Estimated by a model fitted to DFT

zinc-blende GaAs, nearest-neighbor pair of interstitial Cr and Be substituting for Ga by estimated HSE06 → binding energy (positive if they attract) (Fermi level at the conduction band's bottom) 0.2 eV
ceria (CeO2) (space group Fm-3m), V_Ce-Na_i complex by estimated HSE06 (remark: shallow levels aren't counted) → transition level for 0/-1 relative to the VBM 1.21 eV
MgO (space group Fm-3m), complex of Sn at a site normally held by Mg and Li at a site normally held by Mg at nearest-neighbour separation by surrogate HSE06 (remark: shallow levels aren't counted) → thermodynamic charge transition level (+1/-1) from the valence band 4.95 eV
SiC, Zn on interstitial sites in charge state 0, 3C by ML-r2SCAN → migration enthalpy 1.55 eV
bromellite (BeO), complex of a W_Be substitution and an extra, interstitial Fe atom by ML-estimated HSE06 (remark: shallow levels aren't counted) → -1/-2 level, VBM-referenced 7.94 eV
fluorite CaF2, V_F defect and Cu substituting for Ca on neighbouring sites by ML-predicted HSE06 → binding energy (positive if they attract) (Fermi level at the conduction band's bottom) 0.47 eV
hexagonal La2O3, H interstitial next to the Ni-on-La substitution by surrogate HSE06 → binding energy (positive if they attract) (between neutral defects) 4.6 eV
zinc-blende InP (space group F-43m), Ti_In-Y_In pair by ML-estimated HSE06 → association energy for Ti_In(0) + Y_In(0) → Ti_In–Y_In(0) 0.03 eV
ZnSe (space group F-43m), vacancy-mediated Mn_Zn (V_Zn partner) in charge state -1, zinc-blende by surrogate HSE06 → diffusion barrier 1.42 eV
HfZrO4 (space group Pc), Al substituting for Hf and one Sb atom in place of a host Hf atom side by side, an ordered alloy by ML-HSE06 → binding energy (positive if they attract) (Al_Hf(-1) + Sb_Hf(+1) → Al_Hf–Sb_Hf(0)) 0.39 eV
α-quartz SiO2, interstitial Be next to interstitial H by ML-predicted HSE06 → binding energy of the +3 complex -1.71 eV
Ga2O3 (space group C2/m), vacancy-mediated N_O (V_O partner), q = +3, β-phase by ML-HSE06 → migration barrier 2.14 eV